# Output of a DFT surrogate for materials that may not exist

AlxGa1−xSb (x = 0.0625)/InAs1−xPx (x = 0.125) interface, (001) orientation, at the in-plane lattice constant of InAs by ML-HSE06+SOC (remark: this method failed a lab check) → VBO (Al0.0625Ga0.9375Sb − InAs0.875P0.125) 0.61 eV
Al3As2CuSe2(001) surface [P-4m2, no. 115], from the bulk band edges by ML-r2SCAN → ionization potential (IP) 5.04 eV
BaTiO3/Ba0.5Sr0.5ZrO3 on NdScO3(001) by an ML model of a dielectric-dependent hybrid+SOC (remark: this method failed a lab check) → VBO (BaTiO3 − Ba0.5Sr0.5ZrO3) 0.85 eV
BaNb2F12 [P1] by ML-r2SCAN+rVV10 → bulk elastic modulus 23.2 GPa
cesium rhodium oxide Cs3RhO3 [Cmcm, no. 63] by ML-r2SCAN+rVV10 → bulk elastic modulus 31.7 GPa
lithium nickel iron oxide Li3Ni2Fe2O8 [P-1, no. 2] by ML-r2SCAN+U (remark: without LO-TO splitting) → highest phonon wavenumber at q = 0 (without LO–TO splitting) 630 1/cm
I4/mmm Pt2Si(112) on Pm-3m ScPd3(110), fit 3 by ML-r2SCAN+rVV10 (remark: this method failed a lab check) → work of separation W_sep 3.55 J m⁻²
BPt2Sn6(01-11) surface [P-3m1, no. 164] by an ML model of the study of adsorption in HSE06 (starting from r2SCAN's structures) → DFT-HSE06 adsorption energy of atomic fluorine -0.90 eV